These calculated values have been blurred a little, so none is exact

approximate HSE06 predicts that the Sr–N complex (Sr_Hf–N_O) in HfO4Zr [Pc, no. 7] (ordered alloy structure) (remark: the host may rearrange around N_O–Sr_Hf(+6); N_O–Sr_Hf(+6) may not be converged; the host may rearrange around N_O–Sr_Hf(+3)) has a (+3/+6) transition level above the valence band of 0.63 eV. approximate r2SCAN predicts that diffusion of B-site Sc via B vacancies in AsB [F-43m, no. 216] (zinc-blende, -3 charge state) has an Em (3D) of 2.91 eV.